Surrogate-model predictions

* β-Ga$_2$O$_3$, Pd$_{\mathrm{i}}$ diffusion, doubly positive: ML-estimated HSE06 migration barrier 0.92 eV
* zinc-blende AlAs, As-vacancy-assisted migration of As-site P, singly positive: ML-HSE06 migration barrier 2.5 eV
* w-AlN, complex formed by an Al monovacancy and a substitutional As impurity at the N site: ML-estimated HSE06 (remark: shallow levels aren't counted) transition level above valence band (+3/+2) 1.22 eV
* zincite (ZnO), complex formed by a substitutional Li impurity at the Zn site and a substitutional As impurity at the Zn site: ML-predicted HSE06 (remark: shallow levels aren't counted) transition level above valence band (+2/+1) 1.69 eV
* m-ZrO$_2$, complex formed by interstitial O and a substitutional La impurity at the Zr site: ML-HSE06 binding energy (positive if they attract) (La_Zr(-1) + O_i(+2) → La_Zr–O_i(+1)) 1.12 eV
* rutile (TiO$_2$), complex formed by interstitial O and a substitutional Hf impurity at the Ti site: ML-estimated HSE06 binding energy (positive if they attract) (Hf_Ti(0) + O_i(+1) → Hf_Ti–O_i(+1)) 0.04 eV
* La2O3 in P-3m1, Cl migration by the vacancy mechanism, hexagonal, on O's site, paired with a vacancy of O, charge -1: surrogate HSE06 migration barrier 2.77 eV
* CuAu-type In$_{0.5}$Ga$_{0.5}$As, complex formed by a substitutional Sr impurity at the Ga site and a substitutional Lu impurity at the In site, atomically ordered alloy: ML-HSE06 binding energy (positive if they attract) (Lu_In(0) + Sr_Ga(0) → Lu_In–Sr_Ga(0)) 0.05 eV